{"compound": "AlPd3", "space_group": "P63/mmc", "method": "ML-DFT-r2SCAN", "average interband ε₂ between 800 and 2500 nm": 39.4}
{"compound": "FeMo24W7", "space_group": "Fm-3m", "method": "ML-DFT-r2SCAN", "average interband ε₂ between 800 and 2500 nm": 50.1}
{"compound": "Sb2Sc6SiTe3", "space_group": "C2/m", "method": "ML-DFT-r2SCAN", "average interband ε₂ between 800 and 2500 nm": 6.8}
{"compound": "Ag2PdPt3", "space_group": "Fddd", "method": "ML-DFT-r2SCAN", "average interband ε₂ between 800 and 2500 nm": 57.4}
{"compound": "CrNiPt3", "space_group": "Cmcm", "method": "ML-DFT-r2SCAN", "average interband ε₂ between 800 and 2500 nm": 65.3}
{"compound": "Au2MnSr", "space_group": "P4/mmm", "method": "ML-DFT-r2SCAN", "average interband ε₂ between 800 and 2500 nm": 23.0}
{"compound": "CuLa2P2", "space_group": "P63/mmc", "method": "ML-DFT-r2SCAN", "average interband ε₂ between 800 and 2500 nm": 6.0}
{"compound": "C2CuSSc4", "space_group": "P-6m2", "method": "ML-DFT-r2SCAN", "average interband ε₂ between 800 and 2500 nm": 9.1}
{"compound": "BMn3Sb", "space_group": "P-1", "method": "ML-DFT-r2SCAN", "average interband ε₂ between 800 and 2500 nm": 36.4}
{"compound": "Co3Hf4Ni6Rh3Ti8", "space_group": "I4/mmm", "method": "ML-DFT-r2SCAN", "average interband ε₂ between 800 and 2500 nm": 37.2}
{"compound": "TaNb14Ga", "space_group": "P4/mmm", "method": "ML-DFT-r2SCAN", "average interband ε₂ between 800 and 2500 nm": 57.3}
{"compound": "OSi2Y2", "space_group": "C2/m", "method": "ML-DFT-r2SCAN", "average interband ε₂ between 800 and 2500 nm": 17.2}